Rough figures, taken from calculations and perturbed at random

Compound; Case; Theory; Result
Si-I; N on Si's site next to Sn on Si's site; approximate HSE06; charge transition level (0/-1) below the conduction band minimum 0.51 eV
rhombohedral LaAlO3; N substituting for O paired with Sr on the La site; approximate HSE06; charge transition level (+3/+2) below the conduction band minimum 5.02 eV